# Neural-network predictions for possibly hypothetical materials

[ML-r²SCAN+U+rVV10 and HSE06] CoMoPuO6 [P21212]: total infrared absorption intensity = 9372 km/mol
[ML-r²SCAN+rVV10 and r²SCAN] Ba3Se2S [P4]: total infrared absorption intensity = 1432 km/mol
[ML-r2SCAN] CsC3O3 [C2/m]: total infrared absorption intensity = 5534 km/mol
[ML-r²SCAN+U+rVV10 and HSE06] Cr2MgCl8 [C2/c]: total infrared absorption intensity = 2106 km/mol
[ML-r2SCAN] KAuF4 [C2/m]: total infrared absorption intensity = 864 km/mol
[ML-r2SCAN] TlTaW2Te6 [P-62m]: total infrared absorption intensity = 600 km/mol
[ML-r²SCAN+rVV10 and r²SCAN] AgInSnSe4 [I-4]: total infrared absorption intensity = 988 km/mol
[ML-r2SCAN] RbIn3H10 [Pmma]: total infrared absorption intensity = 14223 km/mol
[ML-r2SCAN] Ag2CdF4 [Pbam]: total infrared absorption intensity = 1164 km/mol
[ML-r²SCAN+U and HSE06] CAlCrO4 [Imma]: total infrared absorption intensity = 6759 km/mol
[ML-r2SCAN] TlTiO(PO4) [Pnna]: total infrared absorption intensity = 11153 km/mol
[ML-r2SCAN] SrAgScSe3 [P21/m]: total infrared absorption intensity = 2085 km/mol